Na2ZrS3 (space group C2/c) by ML-DFT-r2SCAN → m$_{e}$* 1.04 m_0
Pnma Ni2Ge(001) on P-3m1 CaZn2P2(0001) by ML-r2SCAN+rVV10 with HSE06 band edges (remark: this method failed a lab check) → E$_{c}$ − E$_{F}$ at the interface 0.91 eV
MgHf2N3F (space group R-3m) by ML-r2SCAN+rVV10 → G 77 GPa
CoTiP$_{2}$O$_{8}$ (space group P1, no. 1) by ML-r2SCAN+U → hole effective mass 19.7 m_0
Re(0001)/MoB$_{2}$(10−14) stack by ML-r2SCAN+rVV10 (remark: this method failed a lab check) → work of separation 4.45 J/m²
Hg$_{0.125}$Zn$_{0.875}$S$_{0.3125}$Se$_{0.6875}$–In$_{0.125}$Al$_{0.875}$As$_{0.9375}$P$_{0.0625}$ heterointerface, (001) orientation, at the in-plane lattice constant of GaAs by ML-HSE06+SOC (remark: this method failed a lab check) → conduction band discontinuity ΔE$_{c}$ (positive if higher in the second layer) 0.39 eV
VFe7 (space group Pnma) by ML-DFT-r2SCAN (remark: without LO-TO splitting) → maximum zone-center phonon frequency (no LO-TO splitting) 324 cm⁻¹
In$_{4}$Zn$_{5}$F (space group R-3m, no. 166) by ML-r2SCAN+rVV10, from the Fermi surface → average plasma frequency ω$_{p}$ 6.86 eV
AlAs0.25P0.75/Ge on GaAs(001) by ML-HSE06+SOC (remark: this method failed a lab check) → valence band discontinuity ΔE$_{v}$ (positive if higher in the first layer) -1.45 eV
Be$_{2}$Te$_{7}$Cl$_{6}$ (space group Pnnm, no. 58), H in an interstitial position by ML-r2SCAN+rVV10 with HSE06 band edges (remark: further charges may be stable) → acceptor ionization energy (0/-1) 1.08 eV
Sc$_{3}$Ti gate on a-Al$_{2}$O$_{3}$, with 2 O/nm² at the interface by ML-DFT-r2SCAN (remark: a learned potential made the glass; this method failed a lab check) → effective work function 3.40 eV
Ru$_{5}$Pd$_{2}$Ga$_{5}$NbDy (space group Pnma, no. 62) by ML-DFT-r2SCAN → formation energy -0.53 eV atom⁻¹
C6H8CdN10S2 (space group P21/c) by ML-r2SCAN+rVV10 → m$_{e}$* 6.0 m_0
RhLiK$_{2}$H$_{6}$ (space group Fm-3m, no. 225), Al at the H position, growth conditions most conducive to defect formation by ML-r2SCAN with HSE06 band edges (remark: further charges may be stable) → defect formation energy E^f for a mid-gap Fermi level 3.11 eV
In$_{0.1875}$Al$_{0.6875}$Ga$_{0.125}$As–Al$_{0.9375}$Ga$_{0.0625}$As$_{0.9375}$Sb$_{0.0625}$ heterointerface, (001) orientation, at the in-plane lattice constant of GaAs by ML-HSE06+SOC (remark: this method failed a lab check) → valence band discontinuity ΔE$_{v}$ (positive if higher in the first layer) 0.06 eV
KTaP$_{2}$O$_{8}$ (space group P-3, no. 147), missing K atom, growth conditions most conducive to defect formation by ML-r2SCAN with HSE06 band edges (remark: further charges may be stable) → defect formation energy E^f for a mid-gap Fermi level 0.52 eV
TcMg$_{2}$Cu$_{3}$O$_{6}$ (space group C2/m, no. 12) by ML-DFT-HSE06 → predicted electronic band gap 1.47 eV
CsFr$_{3}$AsP$_{3}$Se$_{8}$S$_{4}$ (space group P2$_{1}$, no. 4) by ML-r2SCAN+rVV10 → predicted electronic band gap 1.99 eV
1L MoS$_{2}$/Nb(100) interface by ML-r2SCAN+rVV10 with HSE06 band edges (remark: this method failed a lab check) → E$_{c}$ − E$_{F}$ at the interface 0.85 eV
Ca$_{2}$In on top of Si(111) by ML-r2SCAN with HSE06 band edges (remark: this method failed a lab check) → E$_{c}$ − E$_{F}$ at the interface 0.45 eV
MnNiBa$_{2}$O$_{6}$ (space group I4/m, no. 87) by ML-r2SCAN+U → predicted electronic band gap 0.06 eV
GaFe$_{5}$Ge$_{2}$ (space group P2/c, no. 13), neutral missing Fe atom, Fe-rich limit by ML-DFT-r2SCAN → energy of formation 0.35 eV
a-Si–Al–B–O (25.8 at.% Si, 5.9 at.% Al, 3.1 at.% B and 65.2 at.% O) by ML-r2SCAN+rVV10 (remark: a learned potential made the glass) → mass density (ρ) 2.24 g/cm³
GaTmO$_{3}$ (space group P6$_{3}$cm, no. 185) by ML-r2SCAN+U and HSE06 → static ε$_{r}$ 11.9